Estimates, from a fitted model

Columns: ML-estimated smallest direct gap [electron volts]; ML-estimated heat of formation [eV/atom]; ML-estimated θ_D [kelvin]; ML-estimated volume modulus [GPa]; ML-estimated thermal conductivity [W m⁻¹ K⁻¹]
B<sub>0.8</sub>O<sub>0.2</sub> [Pnnm] | 3.20 -0.88 1300 205 55
YErO3 | 6.28 -3.93 450 154 4.2
Cs2ZnRu(SiN)6 | 3.76 -0.86 450 99 3.8
Al<sub>3</sub>Ba<sub>3</sub>N<sub>5</sub> | 3.08 -1.24 350 95 2.8
BaTiN2 | 1.85 -1.48 380 104 5.4
MgAgP [F-43m] | 0.78 -0.42 320 75 2.2
NaYbAs<sub>2</sub>Se<sub>6</sub> | 0.94 -0.75 180 31.1 0.8
BiIO<sub>0.2</sub>S<sub>0.8</sub> | 1.58 -0.49 130 25.8 0.64
CdRb<sub>2</sub>I<sub>4</sub> | 3.72 -1.32 99 10.1 0.47
CoRbS<sub>2</sub> | 1.53 -0.85 240 34.5 3.0
NbAg3Se4 | 2.43 -0.45 160 23.1 1.0
Sn<sub>0.83</sub>In<sub>0.17</sub>S | 1.43 -0.51 210 35.8 0.75
Ge<sub>0.6</sub>Ca<sub>0.4</sub>S [Pnma] | 2.17 -1.14 310 45.4 1.7
MgGeP2 | 2.19 -0.41 400 71 21
Al4Hg4ZnSe11 | 1.59 -0.69 190 42.8 0.79
GaP0.96Bi0.04 | 2.13 -0.48 420 85 28